Tl3Re on amorphous SiO2 was studied in ML-DFT (r2SCAN) (remark: a learned potential made the glass), where its unrelaxed work of separation equals 0.15 J/m².
the amorphous HfSiO4–NiHf interface was studied in ML-DFT (r2SCAN) (remark: a learned potential made the glass), where its unrelaxed work of separation equals 2.42 J/m².